Within ML-r2SCAN+rVV10, Cr(110) on Zr-ended SrZrO3(101) (orthorhombic perovskite structure) (remark: this method failed a lab check) is found to have a separation work of 1.8 J/m^2.